Estimates, from a fitted model

Columns: ML-estimated volume per atom V₀ [Å³]; ML-estimated Youngs modulus [GPa]
Ba₀.₀₃Sr₀.₉₇MoO₄ | 14.6, 86
Rb₅As₃Sn | 37, 21.0
KAsH3S4 | 20, 15.4
Pr₃Sm₅O₁₂ | 15.4, 150
Ca₄TiAs₄ | 25, 70
K₃NbSe₄ | 33, 18.2
Hg3V | 19.4, 69
Sr3ReRh2SeO10 | 13.5, 111
In₇C₂NF₁₂ | 15.8, 44.6
RbCoF₄ | 15.0, 61
Na₂NiSbHO₃F₄ | 12.0, 72
BiPtSr | 27, 71
EuK₂SiS₅ | 26, 36.1
NdTiAgO₄ | 13.1, 139
RbMn₀.₁Fe₀.₉Se₂O₇ | 15.6, 52
K2Cu3As4O12F4 | 13.8, 57
KNbAs₂Pt₃O₁₄ | 14.3, 90
Na₂BH₇C₄O₂F₂ | 10.0, 24.7
K3NaO2 | 19.4, 41.4
Co₈Cs₃Se₆ | 22, 45.6
YCo₂Ge | 15.6, 172
BaTl₂SnMnSe₅ | 29, 38.9
Pb(Cd3S4)2 | 23, 60
Li2NiSnS4 | 19.9, 51